Surrogate-model predictions

[ML-predicted r2SCAN+rVV10] film of Zr5Ge3(0001) on Zr5Si3(0001): ideal work of separation = 4.17 J/m²
[ML-predicted r2SCAN+rVV10] Pm-3m ThTe(110) on Fm-3m SrS(100) (remark: this method failed a lab check: work of separation): ideal work of separation = 0.67 J/m²
[ML-predicted r2SCAN+rVV10] film of LiGa(111) on MoC(11-20): ideal work of separation = 2.33 J/m²
[ML-predicted r2SCAN+rVV10] film of Mo3Ga(100) on ScAl3(111): ideal work of separation = 3.44 J/m²
[ML-predicted r2SCAN+rVV10] P42/ncm AuI(001) on Pm-3m Mg3NF3(100): ideal work of separation = 0.28 J/m²
[ML-predicted r2SCAN+rVV10] P-3m1 Ni2In3(10-10) on Pnma PtSi(011): ideal work of separation = 2.48 J/m²
[ML-predicted r2SCAN+rVV10] film of LaCuO3(10-14) on CaWO4(001) (remark: this method failed a lab check: work of separation): ideal work of separation = 0.79 J/m²
[ML-predicted r2SCAN+rVV10] film of TlBr(110) on rhombohedral CuAlO2(01-12): ideal work of separation = 0.52 J/m²
[ML-predicted r2SCAN+rVV10] film of LaZn5(0001) on RuO2(101): ideal work of separation = 2.73 J/m²
[ML-predicted r2SCAN+rVV10] Pm-3m VTc(111) on Fm-3m NbN(100): ideal work of separation = 3.19 J/m²
[ML-predicted r2SCAN+rVV10] film of K3Bi(10-10) on GdInO3(11-20): ideal work of separation = 0.58 J/m²
[ML-predicted r2SCAN+rVV10] film of TaRu(110) on Nb3Si2(110): ideal work of separation = 4.72 J/m²
[ML-predicted r2SCAN+rVV10] film of Cu(100) on K2S(111) (remark: this method failed a lab check: work of separation): ideal work of separation = 0.4 J/m²
[ML-predicted r2SCAN+rVV10] R-3m B6P(10-11) on Pm-3m CsAu(110): ideal work of separation = 1.13 J/m²
[ML-predicted r2SCAN+rVV10] film of fcc Co(100) on FeS2(100) (remark: this method failed a lab check: work of separation): ideal work of separation = 2.52 J/m²
[ML-predicted r2SCAN+rVV10] Fd-3m ScNi2(100) on P4/nmm Ta2Se(001): ideal work of separation = 1.69 J/m²
[ML-predicted r2SCAN+rVV10] film of Ni2Ge(101) on Sn(110): ideal work of separation = 2.16 J/m²
[ML-predicted r2SCAN+rVV10] film of hexagonal NbN(10-10) on BaSb2O6(11-20) (remark: this method failed a lab check: work of separation): ideal work of separation = 1.8 J/m²
[ML-predicted r2SCAN+rVV10] film of Zr5Ge3(0001) on Ni3Sn4(20-1): ideal work of separation = 2.9 J/m²
[ML-predicted r2SCAN+rVV10] Pm-3m SrHg(110) on Fd-3m Ge(100) (remark: this method failed a lab check: work of separation): ideal work of separation = 1.71 J/m²
[ML-predicted r2SCAN+rVV10] Fm-3m Pt(111) on Fm-3m Co2FeSi(110): ideal work of separation = 4.7 J/m²
[ML-predicted r2SCAN+rVV10] film of Rh2P(110) on ZrMo2O8(001) (remark: this method failed a lab check: work of separation): ideal work of separation = 0.92 J/m²
[ML-predicted r2SCAN+rVV10] film of RbF(100) on CaF2(110): ideal work of separation = 0.45 J/m²
[ML-predicted r2SCAN+rVV10] film of FeSe2(010) on Bi2MgO6(110): ideal work of separation = 1.29 J/m²